Surrogate-model predictions

CoAsS(100) deposited on GaP(100) | ML-estimated r2SCAN+rVV10 | work of separation 1.3 J/m²
Hf2Si(001) deposited on CrN(100) | ML-estimated r2SCAN+rVV10 (remark: this method failed a lab check: work of separation) | work of separation 3.4 J/m²
PbF2(110) deposited on cubic CuI(110) | ML-estimated r2SCAN+rVV10 | work of separation 0.4 J/m²
MgF2(101)–Mg(0001) interface | ML-estimated r2SCAN+rVV10 (remark: this method failed a lab check: a work of adhesion's change between two substrates) | work of separation 0.5 J/m²
Pt(110) deposited on ThRh3(110) | ML-estimated r2SCAN+rVV10 | work of separation 5 J/m²
Ta2Si(101) deposited on Re(0001) | ML-estimated r2SCAN+rVV10 | work of separation 5 J/m²
ZrGe(001) deposited on Pt3Ge2(100) | ML-estimated r2SCAN+rVV10 | work of separation 3.2 J/m²
hexagonal NbN(10-10) deposited on ZnAl2Te4(100) | ML-estimated r2SCAN+rVV10 (remark: this method failed a lab check: work of separation) | work of separation 0.3 J/m²
RuAl(100) deposited on MnPS3(001) | ML-estimated r2SCAN+rVV10 (remark: this method failed a lab check: work of separation) | work of separation 2.8 J/m²
InF3(01-12) deposited on LaTaO4(001) | ML-estimated r2SCAN+rVV10 | work of separation 1.2 J/m²
FeRh(110) deposited on AgCuS(110) | ML-estimated r2SCAN+rVV10 (remark: this method failed a lab check: work of separation) | work of separation 2.2 J/m²
Pb(100) deposited on TeO3(01-12) | ML-estimated r2SCAN+rVV10 (remark: this method failed a lab check: work of separation) | work of separation 2.6 J/m²
In(101) deposited on Th2N2Te(103) | ML-estimated r2SCAN+rVV10 (remark: this method failed a lab check: work of separation) | work of separation 0.8 J/m²
ZrTe5(021) deposited on NbP(101) | ML-estimated r2SCAN+rVV10 | work of separation 1.4 J/m²
ZrGe2(021) deposited on CsBr(110) | ML-estimated r2SCAN+rVV10 (remark: this method failed a lab check: work of separation) | work of separation 0.3 J/m²
YAlO3(100) deposited on tetragonal GeO2(110) | ML-estimated r2SCAN+rVV10 | work of separation 1 J/m²
Bi2GeTe4(0001) deposited on BaTe2(100) | ML-estimated r2SCAN+rVV10 | work of separation 0.4 J/m²
Mg(0001) on Al2O3(100) (β-gallia structure) | ML-estimated r2SCAN+rVV10 (remark: this method failed a lab check: a work of adhesion's change between two substrates) | work of separation 0.3 J/m²
ZnTiO3(0001)–Rh(001) interface | ML-estimated r2SCAN+rVV10 (remark: this method failed a lab check: a work of adhesion's change between two substrates) | work of separation 1.6 J/m²
MoB(001) deposited on trigonal La2O3(01-11) | ML-estimated r2SCAN+rVV10 (remark: this method failed a lab check: work of separation) | work of separation 1.3 J/m²
cubic NbN(100) deposited on K2MgH4(001) | ML-estimated r2SCAN+rVV10 (remark: this method failed a lab check: work of separation) | work of separation 0.6 J/m²
RhSi(111) deposited on hexagonal GaN(0001)A | ML-estimated r2SCAN+rVV10 (remark: this method failed a lab check: work of separation) | work of separation 4.4 J/m²
MgAg(110) deposited on B13C2(01-12) | ML-estimated r2SCAN+rVV10 | work of separation 2.7 J/m²
Cu(110) deposited on hexagonal NbN(10-12) | ML-estimated r2SCAN+rVV10 | work of separation 3.4 J/m²
V3B4(110) deposited on LaSb(100) | ML-estimated r2SCAN+rVV10 | work of separation 1.8 J/m²
Pt(100) deposited on MgI2(0001) | ML-estimated r2SCAN+rVV10 (remark: this method failed a lab check: work of separation) | work of separation 0.6 J/m²
Pm-3m RuAl(100) on Cmc21 MoP2(010) | ML-estimated r2SCAN+rVV10 | work of separation 4.9 J/m²
Cmcm ScGe2(021) on I41/amd ScPO4(110) | ML-estimated r2SCAN+rVV10 (remark: this method failed a lab check: work of separation) | work of separation 0.6 J/m²
CuAl2(110) deposited on Sr4P2O(101) | ML-estimated r2SCAN+rVV10 (remark: this method failed a lab check: work of separation) | work of separation 1.4 J/m²
W2C(101) deposited on Rb2Te(111) | ML-estimated r2SCAN+rVV10 (remark: this method failed a lab check: work of separation) | work of separation 0.8 J/m²
Cu(111) on Hf-ended SrHfO3(010) (orthorhombic perovskite structure) | ML-estimated r2SCAN+rVV10 (remark: this method failed a lab check: a work of adhesion's change between two substrates) | work of separation 1.2 J/m²
Fm-3m PbS(111) on Fm-3m Rb2PbCl6(111) | ML-estimated r2SCAN+rVV10 | work of separation 0.5 J/m²